Within ML-r2SCAN+U, monoclinic CuNi2F8 (C2) is found to have an estimated band gap of 0.46 eV.
hexagonal AcHf14Ti7Ni2W21 (P6_3/mmc) was studied in ML-r²SCAN, where its estimated band gap equals 0.00 eV.